# Surrogate-model predictions for known or invented materials (not simulated directly)

## single-layer ZrNCl on an Ir (100) electrode
ML-r²SCAN+rVV10 results
unrelaxed work of separation: 0.42 J/m²

## Ag3Cu3NbLa6Se3 (#216)
ML-hybrid DFT (HSE06) results
estimated band gap: 0.00 eV